Provenance: each value below was estimated by a machine-learned model emulating the named method, and none was calculated or measured. Some random noise has been added.

Turning to the nearest-neighbour configuration of As at a site normally held by Ge and the Fe_i defect in SiGe (F-43m), the surrogate HSE06 association energy (energy released on pairing, with all species neutral) amounts to about 0.46 eV.
Applied to interstitial Hf with a substitutional Sn atom as its nearest neighbour in silicon (remark: all defects neutral), surrogate HSE06 gives the defect-defect binding energy as 0.52 eV.
Checked the surrogate HSE06 binding energy (neutral pair relative to its separate neutral parts, positive if bound) for a pair of adjacent defects in SiGe, ordered as zinc blende (the real alloy is random) comprising the Au interstitial and substitutional Co on the Ge site and got 1.3 eV.
As for a vacancy decorated with two S and two Al on adjacent substitutional sites in Ge (remark: all defects neutral), the total binding energy with surrogate HSE06 comes out at about 5.0 eV.
This section concerns one Re atom in place of a host Ge atom in the first coordination shell of an empty Si lattice site in SiGe, ordered as zinc blende (the real alloy is random), whose neutral binding energy (referenced to the two isolated neutral defects, positive if pairing is favoured) in surrogate HSE06 is 1.96 eV.
The short answer is that the surrogate HSE06 sequential binding energy (energy with which the preformed neutral cluster holds one further neutral interstitial) for the Li_i defect bound to a dopant-vacancy complex of composition Sn2V in germanium is about 1.05 eV.
According to surrogate HSE06, the pair binding energy (neutral charge states, negative if unbound) for a single Mn atom replacing Si and the Br_Ge substitutional defect on neighbouring sites in SiGe, ordered as zinc blende (the real alloy is random) equals 2.0 eV.
System: the La-on-Ge substitution next to Li at an interstitial site in SiGe, ordered as zinc blende (the real alloy is random); functional: surrogate HSE06; binding energy (separated minus paired, all defects neutral): 2.0 eV.
Using surrogate HSE06, we find that the neutral-pair binding energy for the Nb interstitial and the Zn interstitial on neighbouring sites in SiGe (F-43m) is about 1.1 eV.
The neutral-pair binding energy (positive when the pair is more stable than its separate neutral parts) that surrogate HSE06 assigns to an empty Si lattice site with Cu occupying one Si site as its nearest neighbour in Si (Fd-3m) is 1.5 eV.
Note that the surrogate HSE06 defect-pair binding energy (all species neutral, positive for attraction) for the Ta_i defect and an empty Ge lattice site side by side in SiGe, ordered as zinc blende (the real alloy is random) is 2.7 eV.
With surrogate HSE06, the binding energy (cost of moving the two defects far apart, all species neutral) for Sb substituting for Ge immediately neighbouring an interstitial W atom in SiGe (F-43m) is 0.4 eV.
